Output of a DFT surrogate for materials that may not exist.

the β-Al<sub>0.25</sub>In<sub>0.25</sub>Ga<sub>1.5</sub>O<sub>3</sub>–β-Ga<sub>1.5</sub>Al<sub>0.5</sub>O<sub>3</sub> heterointerface on a (010) β-Al<sub>1.25</sub>Ga<sub>0.75</sub>O<sub>3</sub> substrate was studied in an ML model of a dielectric-dependent hybrid+SOC (remark: this method failed a lab check), where its band offset VBM(first layer) − VBM(second layer) equals 0.00 eV.
Within ML-r2SCAN+rVV10 with HSE06 band edges, the N<sub>Ge</sub> defect in Ga<sub>2</sub>GeTe (I-42d) (in the growth environment that most promotes this defect) (remark: further charges may be stable) is found to have a formation energy with the Fermi level at midgap of 2.26 eV.
Ca<sub>3</sub>Ba<sub>9</sub>Po<sub>4</sub>O<sub>8</sub> (Cmmm) was studied in ML-r2SCAN+rVV10, where its conduction-band effective mass equals 0.56 m0.
CoReP<sub>2</sub> (P2<sub>1</sub>/m) was studied in ML-r2SCAN meta-GGA, where its B<sub>0</sub> equals 223 GPa.
orthorhombic CuTe(001) on a tetragonal BaTiO<sub>3</sub>(100) substrate was studied in ML-r2SCAN+rVV10 with HSE06 band edges (remark: this method failed a lab check), where its Φ<sub>Bn</sub> equals 1.36 eV.
Zr<sub>2</sub>RuNiLa (P4/nmm) was studied in ML-r2SCAN meta-GGA, where its B<sub>0</sub> equals 101 GPa.
Within ML-r2SCAN meta-GGA, BaGa2PtO6 (I-42m) is found to have an ε<sub>s</sub> of 10.1.
amorphous Ti<sub>19</sub>Si<sub>17.6</sub>O<sub>43.7</sub>N<sub>19.7</sub> was studied in ML-r2SCAN+rVV10 (remark: a learned potential made the glass), where its ρ equals 3.32 g/cc.
trigonal CaSb<sub>2</sub>O<sub>6</sub>(11-20) on an orthorhombic perovskite BaTiO<sub>3</sub>(010) substrate was studied in ML-r2SCAN+rVV10 with HSE06 band edges, where its band offset VBM(film) − VBM(substrate) equals -0.99 eV.
orthorhombic FeAl<sub>3</sub>Si<sub>2</sub>(001) on an orthorhombic GdAlO<sub>3</sub>(110) substrate was studied in ML-r2SCAN+rVV10 with HSE06 band edges (remark: this method failed a lab check; 4f levels left out), where its Φ<sub>Bn</sub> equals 2.41 eV.
Within ML-r2SCAN with HSE06 band edges, GaAs(110) with a ScRu overlayer (remark: this method failed a lab check) is found to have a Φ<sub>Bn</sub> of 0.48 eV.
Within an ML model of a dielectric-dependent hybrid+SOC, the SrHfO<sub>3</sub>–KSb<sub>0.5</sub>Ta<sub>0.5</sub>O<sub>3</sub> heterointerface on a (001) SrTiO<sub>3</sub> substrate (remark: this method failed a lab check) is found to have a band offset VBM(first layer) − VBM(second layer) of 0.32 eV.
Within ML-r2SCAN meta-GGA, amorphous (In<sub>0.7</sub>Ga<sub>0.17</sub>La<sub>0.13</sub>)<sub>2</sub>O<sub>3</sub> (remark: a learned potential made the glass) is found to have a static dielectric constant of 16.6.
Within ML-r2SCAN meta-GGA, TlSc<sub>2</sub>CsSi<sub>2</sub>O<sub>8</sub> (R3m) is found to have a m<sub>h</sub>* of 3.4 m0.
Cd<sub>2</sub>MgBaAs<sub>3</sub>P<sub>2</sub> (Cc) was studied in ML-G0W0 with spin-orbit coupling, where its predicted energy gap equals 1.22 eV.
Within ML-r2SCAN+rVV10 with HSE06 band edges, hexagonal WS<sub>2</sub>(0001) on a cubic LaAlO<sub>3</sub>(110) substrate is found to have a band offset VBM(film) − VBM(substrate) of 2.03 eV.
Within ML-r2SCAN meta-GGA, AlN(0001) with a La overlayer is found to have a γ<sub>int</sub> of 0.95 J/m^2.
Within ML-r2SCAN meta-GGA, Mg<sub>12</sub>Er (I4/mmm) is found to have a bare plasma frequency ω<sub>pl</sub> of 4.59 eV.
Within ML-r2SCANh, RhBiAg<sub>2</sub>O<sub>4</sub> (P2<sub>1</sub>3) is found to have a formation enthalpy of -0.72 eV/atom.
Sr2SmCu2TaO8 (I4/mcm) was studied in ML-r2SCAN+U (remark: 4f levels left out), where its predicted energy gap equals 1.31 eV.
Mo<sub>2</sub>GaKO<sub>8</sub> (C2/c) was studied in ML-r2SCAN meta-GGA, where its B<sub>0</sub> equals 29.2 GPa.
amorphous Mg77Au12N11 was studied in ML-r2SCAN meta-GGA (remark: a learned potential made the glass), where its formation energy relative to the pure elements equals -0.27 eV/atom.
C<sub>28</sub>H<sub>16</sub>Br<sub>4</sub>N<sub>4</sub> (P-1) was studied in ML-r2SCAN meta-GGA, where its formation enthalpy equals 0.09 eV/atom.
amorphous Zn<sub>26.9</sub>In<sub>11</sub>Ge<sub>6.2</sub>O<sub>55.8</sub> was studied in ML-r2SCAN+rVV10 (remark: a learned potential made the glass), where its formation energy relative to the pure elements equals -1.65 eV/atom.
Within ML-r2SCAN meta-GGA, CdSbO2Br (Cmcm) is found to have a shear modulus of 27.2 GPa.
amorphous La<sub>23.3</sub>Al<sub>13.1</sub>Hf<sub>5.9</sub>O<sub>40.4</sub>N<sub>17.3</sub> was studied in ML-r2SCAN meta-GGA (remark: a learned potential made the glass), where its static dielectric constant equals 21.6.
Within ML-r2SCAN meta-GGA, CoNiIrRh9 (P3) is found to have a predicted energy gap of 0.00 eV.
Ga<sub>2</sub>SiSe (I-42d) was studied in ML-HSE06 hybrid DFT (remark: without LO-TO splitting), where its highest optical phonon frequency at Γ equals 415 cm⁻¹.
Au<sub>2</sub>Bi<sub>2</sub>CaSrBa<sub>2</sub> (Cc) was studied in ML-HSE06 hybrid DFT, where its predicted energy gap equals 0.81 eV.
Within ML-r2SCAN meta-GGA, crystalline MoTi on amorphous HfSiO4 (remark: a learned potential made the glass) is found to have an unrelaxed W<sub>ad</sub> of 2.78 J/m^2.
CuPd(110) deposited on HfC(001) was studied in ML-r2SCAN+rVV10 (remark: this method failed a lab check), where its interfacial cleavage energy equals 2.85 J/m^2.
BaGe<sub>7</sub>P<sub>10</sub> (C2) was studied in ML-r2SCAN meta-GGA, where its shear modulus equals 33.7 GPa.